Surrogate-model predictions

zinc-blende GaAs (space group F-43m), Al on Ga's site next to Be on Ga's site / estimated HSE06 / complex binding energy (positive if bound) for neutral pair from neutral constituents: -0.02 eV
rutile GeO2 (space group P42/mnm), Lu on Ge's site next to a vacancy of Ge / estimated HSE06 / complex binding energy (positive if bound) for neutral pair from neutral constituents: 1.96 eV
alpha-Al2O3 (space group R-3c), P on O's site next to interstitial N / ML-estimated HSE06 / complex binding energy (positive if bound) for neutral pair from neutral constituents: 1.95 eV
wurtzite GaN, complex of the F interstitial and C at the N position (F_i–C_N) / ML-estimated HSE06 / complex binding energy (positive if bound) for neutral pair from neutral constituents: 1.78 eV